Approximate values from a learned model for known or invented materials (not simulated directly):

ML-hybrid DFT (HSE06) gives NbNaO$_3$ (space group P3m1) an electronic permittivity of 4.21.
ML-r2SCANh gives OsRbCsF$_6$ (space group P312) an electronic permittivity of 2.04.
ML-DFT (r2SCAN) gives CdAl6O10 (space group P-1) an electronic permittivity of 3.12.
ML-DFT (r2SCAN) gives CsPt2S3 (space group R-3m) an electronic permittivity by r2SCAN of 6.99.
ML-hybrid DFT (HSE06) predicts that TbFe3(AlO3)4 (space group R32) has an electronic permittivity of 4.20.
ML-hybrid DFT (HSE06) predicts that GaZn$_2$CuTe$_4$ (space group Pc) has an electronic permittivity of 8.3.
ML-hybrid DFT (HSE06) gives Mg$_2$SrBa$_5$Si$_4$O$_{16}$ (space group P2) an electronic permittivity of 3.04.
ML-DFT (r2SCAN) predicts that LaSe$_3$H$_3$ (space group P6$_3$/m) has an electronic permittivity of 5.16.
ML-r2SCANh predicts that CdNb$_3$BaRb$_3$S$_{17}$ (space group Pmmn) has an electronic permittivity of 4.59.
ML-r2SCANh predicts that Gd2TiFeNiO8 (space group P-1) has an electronic permittivity of 6.39.
ML-r2SCAN and r2SCAN+rVV10 gives SnSrOSe (space group Pnma) an electronic permittivity of 6.44.
ML-hybrid DFT (HSE06) gives Rb2SrThS4 (space group P2/m) an electronic permittivity of 4.05.
ML-hybrid DFT (HSE06) gives W$_3$MoFe$_8$O$_{24}$ (space group Pbcn) an electronic permittivity of 4.71.
ML-hybrid DFT (HSE06) gives CeY$_2$S$_5$ (space group Pnma) an electronic permittivity of 7.92.
ML-r2SCAN and HSE06 gives Sc2PaInTe3Pb2S6 (space group P21/c) an electronic permittivity of 8.6.
ML-DFT (r2SCAN) gives BiCa$_4$I$_5$ (space group C2/m) an electronic permittivity by r2SCAN of 4.53.
ML-DFT (r2SCAN) predicts that Tl$_2$Pa$_3$ScO$_{12}$ (space group R$\bar{3}$) has an electronic permittivity by r2SCAN of 5.56.
ML-hybrid DFT (HSE06) predicts that VBa$_2$Sb (space group Cmcm) has an electronic permittivity of 12.6.
ML-DFT (r2SCAN) gives TiP$_4$O$_{12}$ (space group Pbcn) an electronic permittivity of 2.88.
ML-hybrid DFT (HSE06) predicts that Y$_8$Sr$_3$BaO$_{16}$ (space group P$\bar{1}$) has an electronic permittivity of 3.53.
ML-HSE06, on the structure from r2SCAN+rVV10 gives SnGe10O2 (space group I-42d) an electronic permittivity in HSE06 of 12.9.
ML-hybrid DFT (HSE06) predicts that SbTeBr (space group P3m1) has an electronic permittivity of 10.5.
ML-r2SCAN and r2SCAN+rVV10 predicts that CsTlSiS3 (space group P-1) has an electronic permittivity of 4.37.
ML-hybrid DFT (HSE06) predicts that RbSr14Al8Cr7Ni2O48 (space group P21) has an electronic permittivity of 5.21.